{"compound": "Mg3TeSe2", "space_group": "Cc, monoclinic", "method": "ML-r²SCAN", "electronic permittivity by r2SCAN": 4.56}
{"compound": "GeInSe", "space_group": "C2/m, monoclinic", "system": "one indium and one germanium atom with their lattice sites swapped, charge: 0", "method": "ML-r2SCAN+rVV10", "energy to exchange two nearby atoms [eV]": 1.16}
{"compound": "film of Pt3Hf on a-Al2O3", "method": "ML-r²SCAN", "remark": "a learned potential made the glass", "unrelaxed work of separation [J/m²]": 1.68}
{"compound": "Al6Ca4O13", "space_group": "I-43m, cubic", "system": "N substituting for O, at the allowed chemical potentials that minimize its formation energy", "method": "ML-r2SCAN with HSE06 band edges", "remark": "further charges may be stable", "formation energy with Fermi level in mid gap [eV]": 2.34}
{"compound": "K2PdCl4", "space_group": "P4/mmm", "system": "K migration by the interstitial mechanism, charge: 1, path: the easiest", "method": "ML-r2SCAN+rVV10 on a learned potential's paths", "migration barrier [eV]": 0.52}
{"compound": "Zr8Hf7GeO32", "space_group": "Fmmm, orthorhombic", "method": "ML-r2SCANh", "estimated band gap [eV]": 5.06}
{"compound": "AlFe14Ge", "space_group": "Pm-3m, cubic", "method": "ML-PBEsol", "resistivity at 300 K [μΩ cm]": 27.0}
{"compound": "a-SiO2/a-HfO2 interface with Ga–P oxide interlayer (cation ratio 75:25)", "method": "ML-r²SCAN", "remark": "a learned potential made the glass; this method failed a lab check; the HfO2 is largely crystalline", "threshold shift [V]": -0.002}
{"compound": "Ag (001) on a Ca-terminated CaZrO3 (010) (orthorhombic perovskite type) substrate", "method": "ML-r2SCAN+rVV10 with HSE06 band edges", "electron barrier [eV]": 2.39}
{"compound": "Nb(110) on Ni2B(112) (CuAl2 structure)", "method": "ML-r2SCAN+rVV10", "remark": "this method failed a lab check", "work of separation [J/m²]": 4.71}
{"compound": "Al2AgSr", "space_group": "R-3m, rhombohedral", "system": "(0001) slab", "method": "ML-r²SCAN", "surface energy [J/m2]": 0.82}
{"compound": "IrCr3S6", "space_group": "R-3, rhombohedral", "method": "ML-r²SCAN", "remark": "without LO-TO splitting", "highest zone-center phonon [cm-1]": 386}
{"compound": "Os(0001) on NaF(001) (rock salt structure)", "method": "ML-r2SCAN+rVV10 with HSE06 band edges", "electron barrier [eV]": 4.84}
{"compound": "NaGeIrO6", "space_group": "C2/c", "method": "ML-r²SCAN", "formation energy [eV/atom]": -1.24}
{"compound": "SSe", "space_group": "P63mc", "method": "ML-HSEsol", "static dielectric constant": 5.95}
{"compound": "TePd", "space_group": "Fm-3m, cubic", "method": "ML-r2SCAN, from the Fermi surface", "mean plasma frequency [eV]": 7.67}
{"compound": "Zr2RhP", "space_group": "P21/m", "system": "neutral Rh vacancy, Rh-rich", "method": "ML-r²SCAN", "formation energy [eV]": 2.34}
{"compound": "AlAgTeS", "space_group": "Cc, monoclinic", "system": "at T = 300 K", "method": "ML-r²SCAN", "isotopically pure lattice thermal conductivity [W/(m K)]": 1.06}
{"compound": "β-Al0.5In0.25Ga1.25O3/β-(AlxGa1−x)2O3 (x = 0.375) heterojunction on β-Al0.75Ga1.25O3(010)", "method": "an ML model of a dielectric-dependent hybrid + SOC", "remark": "this method failed a lab check", "hole barrier from the first layer into the second [eV]": 0.12}
{"compound": "Al0.61C0.3O0.09 glass (ρ = 2.083 g/cm³)", "method": "ML-r²SCAN", "remark": "a learned potential made the glass", "static dielectric constant": 12.1}
{"compound": "LaPd3 (111)/InBi (001)", "method": "ML-r2SCAN+rVV10", "remark": "this method failed a lab check", "work of separation [J/m²]": 1.49}
{"compound": "Ta3Cu6Si2Ni8Pd18", "space_group": "C2/m, monoclinic", "method": "ML-r²SCAN", "estimated band gap [eV]": 0.00}
{"compound": "Y2C on AlSb(110)", "method": "ML-r²SCAN", "interface energy [J/m²]": -0.50}
{"compound": "GdNaSe2O8", "space_group": "P2/c, monoclinic", "method": "ML-r2SCAN+rVV10, without spin-orbit coupling, over all directions", "electron effective mass [m_e]": 0.64}